Estimates, from a fitted model

For each compound: ML-estimated band gap [electron volts]; ML-estimated formation enthalpy [eV atom⁻¹]; ML-estimated point of fusion [K]; ML-estimated Debye temperature [K]
chlorine monoxide is 4.73 -0.15 157 151
KTlS is 1.87 -0.82 841 143
MnAs4 (P-1) is 0.29 -0.17 1049 380
Mg0.87Al0.13O2 is 5.86 -2.19 1520 758
Ga1.98Zr0.02O3 is 5.02 -2.28 1998 560
CaMgMnN2 (P-3m1) is 1.75 -0.89 1622 493
FeVSe is 0.21 -0.51 1591 341
K2.75Na0.25Al2As3 (P21/m) is 1.58 -0.69 1179 227
Ag2GaAlS4 is 3.00 -0.78 1283 264
NbHN2 is 2.17 -0.66 1432 514
K0.99AlCu0.01Te2 is 2.46 -0.95 1101 171
KGa2Br7 is 4.48 -1.27 480 126
AgSb(PSe3)2 is 1.67 -0.19 775 171
copper strontium tin selenide is 1.59 -0.82 1094 218
Zn0.97Cd0.03Te is 2.24 -0.60 1466 223
Ba3Tm0.08Ho1.92S16P4 is 3.28 -1.38 1278 243
Hf0.98Fe0.02O2 (P42/mnm) is 5.31 -3.85 2957 501
Ca3As2 (Ia-3) is 1.47 -1.27 1792 289
Al2SnGeSe6 is 1.81 -0.66 1026 206
La0.6Bi1.4O3 is 2.72 -2.00 1428 265
BaLa2CdSe5 is 2.13 -1.94 1569 213
Cs2SeI6 (P21/c) is 1.32 -0.77 703 102
Dy(NaTe)3 is 1.98 -1.27 1212 180
Ag1.3Na0.7O2 is 1.43 -0.57 901 262